| formula | space group | functional | remark | result |
|---|---|---|---|---|
| amorphous As27In33Se40 | - | ML-r²SCAN+rVV10 | a learned potential made the glass | Young's modulus 34 GPa |
| Pt(111) on BeO(10−10) (wurtzite structure) | - | ML-r²SCAN+rVV10 with HSE06 band edges | - | electron barrier 6.2 eV |
| Ti12Nd14O45 | P-3, #147 | ML-r²SCANh | - | electronic permittivity 5.1 |
| Ti-ended Ti2AlN(0001) (211 MAX type) with a CuPd(110) overlayer | - | ML-r²SCAN+rVV10 | this method failed a lab check | work of separation 5.0 J/m² |
| In24ZnZr6Sb5 | Amm2, #38 | ML-DFT (r2SCAN) | - | phonon-limited resistivity at 300 K 55 μΩ cm |
| Tl3Ti9PoTe20 | I4mm, #107 | ML-hybrid DFT (HSE06) | - | predicted band gap 0.0 eV |
| ZrPt3 on 3C-SiC(001) | - | ML-DFT (r2SCAN) | - | interface energy 1.2 J/m² |
| glassy Si/Ti-doped MgO (11 cation % Si and 3 cation % Ti) | - | an ML model of a learned potential | - | density 2.9 g/cm³ |
| SnAsSe | P2_1/c, #14 | ML-DFT (r2SCAN) | without LO-TO splitting | highest zone-center phonon 239 cm⁻¹ |
| P4/nmm LaOF(100) on Pm-3m SrTiO3(110) | - | ML-r²SCAN+rVV10 with HSE06 band edges | - | valence offset (film less substrate) 0.1 eV |
| Sr8P4OF2 | I4/mmm | ML-r²SCAN+rVV10 | - | electron effective mass 0.4 electron masses |
| Ir4Ca3Si4 | Immm, #71 | ML-DFT (r2SCAN) | - | shear modulus 61 GPa |